Formula  Symmetry  Method  ΔEf [eV atom⁻¹]
MgNi6As4  P-6m2  ML-DFT-r2SCAN  -0.3
Ba3Cu2  P4/mbm  ML-SCAN  0.1
BaLa2F8  C2/m  ML-r2SCAN+rVV10  -3.9
Mg2ScTe6As3  P2_1/m  ML-r2SCAN+rVV10  -0.6